Surrogate-model predictions

Formula	Functional	Remark	Result
ThRh3(111)/SrCaSi(100) junction	surrogate r2SCAN+rVV10	this method failed a lab check: work of separation	ideal work of separation (W_sep) 2.28 J/m²
NbAs(103)/Sr2NBr(0001) junction	surrogate r2SCAN+rVV10	this method failed a lab check: work of separation	ideal work of separation (W_sep) 0.39 J/m²
Na(110)/Zr5Te6(11-20) junction	surrogate r2SCAN+rVV10	-	ideal work of separation (W_sep) 0.86 J/m²
Mg(0001)/MgBe2N2(10-11) junction	surrogate r2SCAN+rVV10	this method failed a lab check: work of separation	ideal work of separation (W_sep) 0.39 J/m²
ScSe(100)/ThGe(100) junction	surrogate r2SCAN+rVV10	-	ideal work of separation (W_sep) 0.94 J/m²
Ni(100)/TaNi3(001) junction	surrogate r2SCAN+rVV10	-	ideal work of separation (W_sep) 4.67 J/m²
Pm-3m SrTiO3(100) on F-43m GaSb(100)	surrogate r2SCAN+rVV10	-	ideal work of separation (W_sep) 0.87 J/m²
Ba3In2O6(001)/RbMnF3(100) junction	surrogate r2SCAN+rVV10	-	ideal work of separation (W_sep) 1.79 J/m²
VN(100)/RuSi(100) junction	surrogate r2SCAN+rVV10	this method failed a lab check: work of separation	ideal work of separation (W_sep) 2.4 J/m²
Ba2ZrO4(001)/ZnTe(110) junction	surrogate r2SCAN+rVV10	-	ideal work of separation (W_sep) 0.4 J/m²
Ti3AlN(100)/La4Ti3O12(0001) junction	surrogate r2SCAN+rVV10	this method failed a lab check: work of separation	ideal work of separation (W_sep) 1.63 J/m²
Mn5Si3-type Ti5Si3(10−10) with a TiN(001) overlayer	surrogate r2SCAN+rVV10	this method has passed no lab check, and failed one on pairs that react	separation work 1.9 J/m²